ML-r2SCAN with HSE06 band edges gives a P vacancy in OP$_2$Si$_2$ [Cmc2$_1$] (remark: further charges may be stable) a (+/0) thermodynamic transition level above the valence band edge of 0.98 eV. ML-r2SCAN predicts that the (01-12) surface of AgZn4Al2 [R-3m] has a surface energy γ of 0.79 J/m2. an ML model of a dielectric-dependent hybrid with spin–orbit coupling predicts that the β-AlIn$_x$Ga$_{1-x}$O$_3$ (x = 0.5)/β-AlIn$_x$Ga$_{1-x}$O$_3$ (x = 0.25) heterojunction, (010) orientation, at the in-plane lattice constant of β-Ga$_2$O$_3$ (remark: this method failed a lab check) has a VBM of β-AlIn$_{0.5}$Ga$_{0.5}$O$_3$ relative to β-AlIn$_{0.25}$Ga$_{0.75}$O$_3$ of 0.02 eV. ML-r2SCAN+rVV10 predicts that bilayer ThTe3 (remark: this method failed a lab check) has a separation energy per unit area of 0.294 J/m2. ML-PBEsol predicts that a Cu$_4$RbS$_3$(001) slab [P4/mmm] has a vacuum work function of 1.47 eV. ML-HSE06 predicts that CsHg$_2$O$_2$ [P$\bar{1}$] has a total (electronic + ionic) dielectric constant of 8.3. ML-r2SCAN+rVV10 gives C$_9$H$_{17}$NO$_3$ [P2$_1$] a ΔH$_f$ of -0.33 eV per atom. ML-PBEsol predicts that a neutral La vacancy in GaGeLa [Pnma] (under lanthanum-rich conditions) has a formation energy of 3.50 eV. ML-HSE06 gives KAgCu2O4 [C2/m] a predicted energy band gap of 1.71 eV. ML-r2SCAN+rVV10 with HSE06 band edges gives Ni replacing Ge in Ag$_2$GeHgS$_2$Te$_2$ [C2] (Δμ at the growth limit of lowest defect ΔH$_f$) (remark: further charges may be stable) a defect formation energy E^f for a mid-gap Fermi level of 1.34 eV. ML-r2SCAN+rVV10 gives amorphous In62Ge22Zn10Sn6 oxide (remark: a learned potential made the glass) a material density of 6.26 g cm⁻³. ML-r2SCAN gives a-Si$_{28.1}$Mg$_{12}$O$_{43.1}$N$_{16.8}$ (remark: a learned potential made the glass) a predicted gap with tail states of 3.49 eV. ML-r2SCAN with hybrid band edges predicts that a-La$_{0.9}$Tm$_{0.1}$O$_{1.5}$ in contact with GaN (remark: a learned potential made the glass; this method failed a lab check; 4f levels left out) has a CBM of La$_{0.9}$Tm$_{0.1}$O$_{1.5}$ relative to GaN of 1.66 eV. ML-r2SCAN+rVV10 predicts that Ga$_4$Sn$_7$Te$_{13}$ [P$\bar{1}$] has a compression modulus of 25.1 GPa. ML-DD-RSH-CAM predicts that W replacing Sc in MgSc$_2$Se$_4$ [Fd$\bar{3}$m] (remark: further charges may be stable) has a (+/0) thermodynamic transition level above the valence band edge of 1.59 eV. ML-r2SCAN and r2SCAN+rVV10 predicts that AlGeS [Cm] has an electronic dielectric constant of 7.44.